Estimated by a model fitted to DFT

Crystal, Theory, Remark, Result
I-42d AgInS2(101) on Pm-3m BaSnO3(110), ML-predicted r²SCAN+rVV10, -, interface separation energy 1.03 J/m2
R-3m PtCoO2(0001)/P-3m1 Ag2F(10-10) interface, ML-predicted r²SCAN+rVV10, -, interface separation energy 2.87 J/m2
Pm-3m K3OI(100)/Cmc21 Ca3Ti2O7(100) interface, ML-predicted r²SCAN+rVV10, -, interface separation energy 1.13 J/m2
P4/nmm TaMoN(001) on Pnma BaCO3(001), ML-predicted r²SCAN+rVV10, this method failed a lab check: work of separation, interface separation energy 0.79 J/m2
Fm-3m Ir(110)/R-3 CaPdF6(01-12) interface, ML-predicted r²SCAN+rVV10, this method failed a lab check: work of separation, interface separation energy 2.29 J/m2
Fm-3m HoTe(100) on Pm-3n Nb3Pt(110), ML-predicted r²SCAN+rVV10, -, interface separation energy 2.39 J/m2
C2/m CuAl(11-2) on P42/mnm IrO2(100), ML-predicted r²SCAN+rVV10, -, interface separation energy 4.78 J/m2
P63/mmc Dy(10-10)/Fm-3m MgO(100) interface, ML-predicted r²SCAN+rVV10, this method failed a lab check: work of separation, interface separation energy 0.89 J/m2
Fm-3m Cu(100)/Fm-3m SrPo(100) interface, ML-predicted r²SCAN+rVV10, this method failed a lab check: work of separation, interface separation energy 1.13 J/m2
P4/nmm ZrSiSe(001) on Pnma SrRuO3(010), ML-predicted r²SCAN+rVV10, -, interface separation energy 0.78 J/m2
I4/mmm La2O2Te(103) on Fm-3m Li2Se(110), ML-predicted r²SCAN+rVV10, -, interface separation energy 0.67 J/m2
Ccce AuSn4(001) on Pnma SrY2O4(100), ML-predicted r²SCAN+rVV10, this method failed a lab check: work of separation, interface separation energy 0.85 J/m2
Fd-3m LaRh2(100)/P63/mmc Ti(0001) interface, ML-predicted r²SCAN+rVV10, -, interface separation energy 4.25 J/m2
P-6m2 ZrTe(10-11)/I4/mmm Pa(110) interface, ML-predicted r²SCAN+rVV10, -, interface separation energy 2.66 J/m2
Ba(110) on a ThO2(110) substrate, ML-predicted r²SCAN+rVV10, this method failed a lab check: a work of adhesion's change between two substrates, work of interfacial separation per unit area 0.85 J/m2
Pbcn Mo2C(010)/R-3c Ni3C(01-12) interface, ML-predicted r²SCAN+rVV10, -, interface separation energy 5.36 J/m2
I41md NbAs(001)/P63/mmc TiSe(10-10) interface, ML-predicted r²SCAN+rVV10, -, interface separation energy 3.26 J/m2
Fm-3m GdSb(100)/Immm V3B4(001) interface, ML-predicted r²SCAN+rVV10, -, interface separation energy 2.77 J/m2
I4/m Ti5Se4(110)/I4/mmm WSi2(001) interface, ML-predicted r²SCAN+rVV10, -, interface separation energy 1.43 J/m2
Fm-3m Pd(110)/R-3m Bi2Te3(0001) interface, ML-predicted r²SCAN+rVV10, this method failed a lab check: work of separation, interface separation energy 2.15 J/m2
P6/mmm NbB2(0001)/R-3m Ba2NF(01-12) interface, ML-predicted r²SCAN+rVV10, this method failed a lab check: work of separation, interface separation energy 0.97 J/m2
P6/mmm LaGa2(10-11) on Pm-3m HoRh(110), ML-predicted r²SCAN+rVV10, -, interface separation energy 2.24 J/m2
Pnnm Pd2B(101)/P63mc MoN(11-20) interface, ML-predicted r²SCAN+rVV10, -, interface separation energy 3.34 J/m2
Imma BaAg2(011)/I4/mcm CuAl2(101) interface, ML-predicted r²SCAN+rVV10, -, interface separation energy 1.58 J/m2
Sb(0001) on a tungsten carbide-structured TaN(10−10) substrate, ML-predicted r²SCAN+rVV10, "this method has passed no lab check, and failed one on pairs that react", work of interfacial separation per unit area 0.51 J/m2
Pnma CoB(001) on P-31m Li2ZrF6(10-10), ML-predicted r²SCAN+rVV10, this method failed a lab check: work of separation, interface separation energy 0.61 J/m2
Pnma BaCu2S2(100)/R-3m TlErS2(0001) interface, ML-predicted r²SCAN+rVV10, -, interface separation energy 0.68 J/m2
Pm-3n V3Ge(100)/P63/mmc Re(10-10) interface, ML-predicted r²SCAN+rVV10, -, interface separation energy 4.82 J/m2
Pm-3m YAg(100)/Fm-3m DyH2(110) interface, ML-predicted r²SCAN+rVV10, -, interface separation energy 1.71 J/m2
P63/mmc Nb2GaC(0001)/F-43m AlP(110) interface, ML-predicted r²SCAN+rVV10, this method failed a lab check: work of separation, interface separation energy 3.12 J/m2
Cmcm AgCuS(001)/P21/m PbTi3O7(001) interface, ML-predicted r²SCAN+rVV10, -, interface separation energy 0.94 J/m2
Pm-3m NbO(100)/I4/mcm W5Si3(100) interface, ML-predicted r²SCAN+rVV10, -, interface separation energy 3.1 J/m2